Estimates for ideal, clean interfaces

Task: estimate the ML-r2SCAN+rVV10 result for a hexagonal CdSe(11-20)/scheelite CaWO4(001) stack.
Answer: work of separation W_sep 0.54 J/m²

Q: What does ML-r2SCAN+rVV10 give for an orthorhombic LaGaO3(110)/antifluorite Li2O(111) stack?
A: The work of separation W_sep is 0.86 J/m².